Machine-learning estimates, not calculations

film of L12 CuAu$_{3}$ (110) on cubic V$_{3}$Si (100) by ML-r²SCAN+rVV10 → work of separation 3.59 J/m²